## monolayer SnSe2 on TiTe2
ML-r2SCAN+rVV10 with HSE06 band edges results
remark: this method failed a lab check
electron barrier: 0.21 eV

## Hf(10-10)/1L PtSe₂ contact
ML-r2SCAN+rVV10 with HSE06 band edges results
remark: this method failed a lab check
electron barrier: 1.69 eV

## monolayer phosphorene on Nb2CS2
ML-r2SCAN+rVV10 with HSE06 band edges results
remark: this method failed a lab check
electron barrier: 1.31 eV

## Sn(100)/1L BiOCl contact
ML-r2SCAN+rVV10 with HSE06 band edges results
remark: this method failed a lab check
electron barrier: -0.23 eV

## HfN(100)/1L PbI₂ contact
ML-r2SCAN+rVV10 with HSE06 band edges results
remark: this method failed a lab check
electron barrier: 0.51 eV

## Nb(110)/1L MoS₂ contact
ML-r2SCAN+rVV10 with HSE06 band edges results
remark: this method failed a lab check
electron barrier: 0.80 eV

## TaN(110)/1L SnSe₂ contact
ML-r2SCAN+rVV10 with HSE06 band edges results
remark: this method failed a lab check
electron barrier: 0.22 eV

## monolayer MoSe2 on ZrSiTe
ML-r2SCAN+rVV10 with HSE06 band edges results
remark: this method failed a lab check
electron barrier: 1.16 eV